Properties predicted by machine learning for materials that may not exist (not calculations):

With ML-r2SCAN meta-GGA, we obtain for LaRu2As2 in I4/mmm an elastic modulus c33 of 98 GPa.

Calculations on Mn4Al2V2RhSe17 in R-3m with ML-r2SCAN+rVV10 yield a cohesive energy per atom of 3.93 eV/atom.